Calculated results with some random noise added

{"formula": "α-alumina", "sg": "R-3c", "case": "N_O-V_Al pair", "xc": "approximate hybrid DFT (HSE06)", "remark": "N_O–v_Al can rearrange into a lower defect", "transition level above valence band (-1/-3) [eV]": 2.63}
{"formula": "monoclinic ordered Hf0.5Zr0.5O2", "sg": "Pc", "case": "Al_Zr-Ta_Hf pair, alloy in an ordered configuration", "xc": "approximate hybrid DFT (HSE06)", "transition level above valence band (0/-1) [eV]": 5.4}
{"formula": "orthorhombic hafnium oxide (HfO2)", "sg": "Pca21", "case": "Si_Hf-Zr_Hf pair", "xc": "approximate hybrid DFT (HSE06)", "transition level above valence band (-1/-2) [eV]": 5.15}
{"formula": "beta-silicon nitride", "case": "Al_Si center", "xc": "approximate hybrid DFT (HSE06)", "transition level above valence band (0/-1) [eV]": 0.68}
{"formula": "cubic magnesium oxide (MgO)", "sg": "Fm-3m", "case": "Al_Mg-N_O pair", "xc": "approximate hybrid DFT (HSE06)", "transition level above valence band (+1/0) [eV]": 2.03}